Estimates for ideal, clean interfaces

compound; functional; remark; W_sep [J/m2]
P4₂/mnm RuO₂(100) on a Cmcm TaB(001) substrate; ML-estimated r2SCAN+rVV10; -; 4.15
Nb₂C(011̄2) (anti-CdI2 structure)–Cr(110) interface; ML-estimated r2SCAN+rVV10; this method has passed no lab check, and failed one on pairs that react; 3.64
Pnma Ir₂Si(100) on a Pnma NdScO₃(101) substrate; ML-estimated r2SCAN+rVV10; this method failed a lab check: work of separation; 2.26
I4₁md NbAs(103) on an I4/mmm Ba₂ZrS₄(110) substrate; ML-estimated r2SCAN+rVV10; this method failed a lab check: work of separation; 0.79
Cmcm BaZnOS(110) on a P3̄m1 Pd₃P₂S₈(0001) substrate; ML-estimated r2SCAN+rVV10; -; 0.26
P6/mmm MgB₂(101̄0) on a Fm3̄m KCl(100) substrate; ML-estimated r2SCAN+rVV10; this method failed a lab check: work of separation; 0.52
P63/mmc Co(10-11) on Pnnm RuP2(010); ML-estimated r2SCAN+rVV10; this method failed a lab check: work of separation; 3.45
I4₁/a BaMoO₄(112) on a Cmc2₁ K₂Se₃(010) substrate; ML-estimated r2SCAN+rVV10; -; 0.45